Compound & Theory & Remark & Work of separation [J/m^2] \\
\hline
I-42m Cu2CdGeTe4(110) on R-3m SrZrN2(10-14), fit 2 & ML-r2SCAN+rVV10 & this method failed a lab check & 0.80 \\
fcc Ag (100)/cubic Li$_2$Te (111) stack & ML-r2SCAN+rVV10 & this method failed a lab check & 0.64 \\